{"compound": "La3TaO7", "space_group": "Cmcm, no. 63", "method": "ML-DFT-r2SCAN", "remark": "without LO-TO splitting", "highest zone-center phonon [cm-1]": 814}
{"compound": "Pa2ScRu4", "space_group": "C2/m, no. 12", "method": "ML-r2SCAN+rVV10", "formation energy [eV/atom]": -0.5}